Source of all values: a machine-learned model estimating the named method's output, not calculations or measurements. Some random noise has been added.

The ML-predicted HSE number for the Eb for neutral pair from neutral constituents (positive means attraction) of N on Ge's site next to Zr on Ge's site in diamond-cubic Ge (Fd-3m) is about 2.6 eV.
Estimated binding energy (positive if they attract) (between neutral defects) for the Pd–Ag complex (Pd_Si–Ag_Ge) in zinc blende SiGe (ordered arrangement of the alloy atoms) (ML-predicted HSE): 0.3 eV.
Property: interstitial binding energy (relative to the existing neutral cluster and a distant neutral interstitial, positive if bound); system: the H_i defect attached to the dopant-decorated vacancy Al2V in diamond-cubic Ge (Fd-3m, cubic); ML-predicted HSE value: 2.24 eV.
Next is substitutional F on the Si site complexed with substitutional vanadium on the Si site in zinc-blende SiGe (chemically ordered alloy), where ML-predicted HSE puts the complex binding energy (energy cost of separating the pair) for neutral pair from neutral constituents at 0.4 eV.
The ML-predicted HSE data give the binding energy (positive if they attract) (between neutral defects) for a complex of chlorine at a substitutional site and molybdenum at an interstitial site in elemental silicon as 1.84 eV.
Next is the chromium–phosphorus complex (Cr<sub>i</sub>–P<sub>Ge</sub>) in Ge, where ML-predicted HSE puts the binding energy (positive if they attract) (between neutral defects) at 0.8 eV.
For Ga on Ge's site next to Ga on Ge's site in zinc-blende SiGe (F-43m, an ordered alloy), ML-predicted HSE gives the binding energy (> 0 is attractive) for neutral pair from neutral constituents as 0.5 eV.
The short answer is that the ML-predicted HSE trap binding energy (last interstitial only, all species neutral, positive if trapped) for the complex formed when the Cl interstitial joins a vacancy with four Sn on neighbouring lattice sites in diamond cubic Si (Fd-3m) is 2.0 eV.
If ML-predicted HSE is used for a monovacancy with three S substituted in its first shell in Ge with the Ti interstitial attached, the resulting interstitial trapping energy (energy before capture minus energy after, neutral charge states throughout) is 2.5 eV.
